crystal & symmetry & method & remark & estimated SOC-corrected minimum direct gap [eV] \\
\hline
Al5Ga3PtO14 & P2 & ML-r2SCAN & - & 2.8 \\
CsLa3IBrO4 & Amm2 & ML-r2SCAN & - & 3.7 \\
KSmPo2 & P63/mmc & ML-HSE06 & 4f levels left out & 1.4 \\
LiMnBrF2 & P4mm & ML-HSE06 & - & 5.1 \\